Neural-network predictions for possibly hypothetical materials (not simulated directly):

## Sr3MgGe2S8 in C2/c, at 300 kelvin
ML-DFT (r2SCAN) results
lattice thermal conductivity κ_l in the c direction: 0.83 W m-1 K-1

## Ni3OsO6 in R3, at 300 kelvin
ML-r²SCAN+U results
lattice thermal conductivity κ_l in the c direction: 10.1 W m-1 K-1

## MgClF in P4/nmm, at 300 K
ML-DFT (r2SCAN) results
lattice thermal conductivity κ_l in the c direction: 2.17 W m-1 K-1

## PdGeF6 in P2_1/c, at 300 kelvin
ML-DFT (r2SCAN) results
lattice thermal conductivity κ_l in the c direction: 7.5 W m-1 K-1

## BrMnF4 in C2/m, at 300 K
ML-DFT (r2SCAN) results
lattice thermal conductivity κ_l in the c direction: 2.07 W m-1 K-1

## La2PdGeO6 in P6_3/mmc, at 300 kelvin
ML-r²SCAN+U results
lattice thermal conductivity κ_l in the c direction: 5.1 W m-1 K-1

## LaZr3F15 in R3m, at 300 K
ML-DFT (r2SCAN) results
lattice thermal conductivity κ_l in the c direction: 0.91 W m-1 K-1

## NaEuP4O12 in P312, at 300 kelvin
ML-DFT (r2SCAN) results
lattice thermal conductivity κ_l in the c direction: 1.55 W m-1 K-1

## AlO(OH) in P6_3mc, at 300 kelvin
ML-r²SCAN+U results
lattice thermal conductivity κ_l in the c direction: 23.4 W m-1 K-1

## Hf4TiW3O16 in P-1, at 300 kelvin
ML-r²SCAN+U results
lattice thermal conductivity κ_l in the c direction: 9.7 W m-1 K-1

## AgInMoO5 in C2/c, at 300 kelvin
ML-DFT (r2SCAN) results
lattice thermal conductivity κ_l in the c direction: 1.28 W m-1 K-1

## BeZrGe2O7 in C2, at 300 kelvin
ML-DFT (r2SCAN) results
lattice thermal conductivity κ_l in the c direction: 6.0 W m-1 K-1

## La3SbO3 in C2/m, at 300 kelvin
ML-DFT (r2SCAN) results
lattice thermal conductivity κ_l in the c direction: 2.13 W m-1 K-1

## BaMg2As2 in Pnma, at 300 K
ML-r²SCAN+rVV10 results
lattice thermal conductivity κ_l in the c direction: 2.17 W m-1 K-1

## Na2H3I in P321, at 300 kelvin
ML-DFT (r2SCAN) results
lattice thermal conductivity κ_l in the c direction: 0.84 W m-1 K-1

## FeSeTe4 in P31m, at 300 kelvin
ML-r²SCAN+U results
lattice thermal conductivity κ_l in the c direction: 0.86 W m-1 K-1

## In7S10 in P4/nnc, at 300 kelvin
ML-r²SCAN+rVV10 results
lattice thermal conductivity κ_l in the c direction: 1.39 W m-1 K-1

## CaNi2Ti2O7 in Imm2, at 300 kelvin
ML-DFT (r2SCAN) results
lattice thermal conductivity κ_l in the c direction: 3.8 W m-1 K-1

## SrSb2O6 in P4/mmm, at 300 K
ML-DFT (r2SCAN) results
lattice thermal conductivity κ_l in the c direction: 9.4 W m-1 K-1

## Y4N2Te2Se in C2/m, at 300 kelvin
ML-DFT (r2SCAN) results
lattice thermal conductivity κ_l in the c direction: 3.08 W m-1 K-1

## Na4MgFe3(PO4)4 in P-1, at 300 kelvin
ML-r²SCAN+U results
lattice thermal conductivity κ_l in the c direction: 1.65 W m-1 K-1

## Sc4Hf3O12 in P1, at 300 kelvin
ML-DFT (r2SCAN) results
lattice thermal conductivity κ_l in the c direction: 2.62 W m-1 K-1

## TlAsO2 in P2_1/c, at 300 kelvin
ML-DFT (r2SCAN) results
lattice thermal conductivity κ_l in the c direction: 0.90 W m-1 K-1

## RbLi6SbO6 in R-3m, at 300 kelvin
ML-DFT (r2SCAN) results
lattice thermal conductivity κ_l in the c direction: 8.7 W m-1 K-1